A fitted model's guesses for real and hypothetical materials.

crystal & theory & remark & ε(0) \\
\hline
amorphous Hf63Nb16La13Ta8 oxide & ML-r2SCAN meta-GGA & a learned potential made the glass & 20.6 \\